Estimates, from a fitted model

For each compound: ML-estimated energy of formation [eV atom⁻¹]; ML-estimated atomic volume Ω [Å³]; ML-estimated Debye characteristic temperature [kelvin]
HfIr: -0.98 17.24 230
LiCSN (C2/c): -0.38 17.24 260
TiAs₂O₆.₄₄S₀.₅₆: -1.87 13.85 340
CdCs₄Br₆: -1.86 40.3 110
Cs6Pr2PdCl14: -2.22 34.7 150
Sn₃Yb₅: -0.76 29.2 190
Mn₃ClF₅: -2.75 14.46 360
ZrCu₂O₄: -2.07 10.90 450
KV2CrAg2O8: -1.96 13.26 350
Ge₀.₈₀₈P₀.₂₀₂Te (R3m): -0.21 27.2 190
Pt₂Ce: -1.05 19.33 220
Cu0.92Co1.9665Fe0.1035S4: -0.50 15.28 370
Co3Cu: 0.01 11.24 420
KBiCoSeF4: -2.05 17.59 230
K2MoBr6: -1.32 30.9 140
Be₁₂Sb: -0.01 9.49 840